# Neural-network predictions for materials that may not exist (not calculations)

* Fm-3m Pb(110) on P-3m1 La2O3(01-11), fit 3: ML-r2SCAN+rVV10 with HSE06 band edges (remark: this method failed a lab check) electron barrier 2.15 eV
* TiSi2(021) [Cmcm]/monoclinic Cu2GeS3(010): ML-r2SCAN+rVV10 with HSE06 band edges (remark: this method failed a lab check) electron barrier 0.34 eV
* orthorhombic CuTe(001)/cubic InSb(110): ML-r2SCAN+rVV10 with HSE06 band edges (remark: this method failed a lab check) electron barrier 0.12 eV
* orthorhombic W2C(111)/orthorhombic InPO4(001): ML-r2SCAN+rVV10 with HSE06 band edges (remark: this method failed a lab check) electron barrier 1.68 eV